In place of calculations or measurements, all entries below give a machine-learned model's estimate of what the named method would yield. Some random noise has been added.

Evaluating the dopant segregation energy for the ZrAg/Ge(001) interface with an extra Hf atom between lattice sites (remark: an idealized interface) with ML-r2SCAN gives about -3.9 eV.
For Li at an interstitial site where Mo meets Si(111) (remark: an idealized interface), the ML-r2SCAN interface segregation energy (lowest-energy interface site minus semiconductor bulk site) is about -0.4 eV.
For NbCrN on Si(001) with the Bi-on-Si substitution at the interface (remark: an idealized interface), the segregation energy (final minus initial energy as the dopant leaves the semiconductor interior for the best interface site) at the ML-r2SCAN level of theory is -0.8 eV.
The table lists the ML-r2SCAN best-site segregation energy (interface minus semiconductor interior) for Mg substituting for Ge at the interface of Ge(111) with an overlayer of Ni2P (relaxed from COD 1537576) (remark: an idealized interface) as -1.7 eV.
We report the ML-r2SCAN minimum segregation energy (interface minus semiconductor interior, at the most favourable site) for the S_i defect located at the Si(111)/TiCu2Al boundary (remark: an idealized interface) as about -2.3 eV.
Result for Se on the Si sublattice at the boundary between Si(110) and a film of GdSi2 (ThSi2 type) (remark: an idealized interface), ML-r2SCAN level, best-site segregation energy: -3.6 eV.
The ML-r2SCAN data give the segregation energy (final minus initial energy as the dopant leaves the semiconductor interior for the best interface site) for a single Zr interstitial at the interface that Ge(001) forms with IrO2 (rutile type) (remark: an idealized interface) as about -6.21 eV.
For the solute segregation energy (energy with the dopant at its preferred interface site less that with it in the semiconductor) of the NbRh3/SiGe(001) interface with Ga on a host lattice site (remark: an idealized interface), ML-r2SCAN yields -0.08 eV.
The entry for Ga on a host lattice site at the boundary between Si(111) and a film of MgGa2 (relaxed from COD 1523559) (remark: an idealized interface) records the ML-r2SCAN best-site segregation energy (interface minus semiconductor interior) as -1.3 eV.
Within ML-r2SCAN, the interface segregation energy (referenced to the dopant inside the semiconductor, negative if the best interface site attracts it) for one Zn atom in place of a host Si atom at the interface between Gd3Si5 (AlB2 type with ordered vacancies) and SiGe(110) (remark: an idealized interface) comes to -1.11 eV.
Estimated interfacial segregation energy for an interface between Mg and Si(111) containing Sc at an interstitial site (remark: an idealized interface) (ML-r2SCAN): about -0.67 eV.
ML-r2SCAN | a single Na interstitial placed at the GdSi2-on-Ge(001) interface (remark: an idealized interface) | best-site segregation energy (interface minus semiconductor interior) | about -1.3 eV
According to ML-r2SCAN, the bulk-to-interface segregation energy for an extra O atom between lattice sites located at the Si(110)/Pt2Sn3 boundary (remark: an idealized interface) equals -1.1 eV.
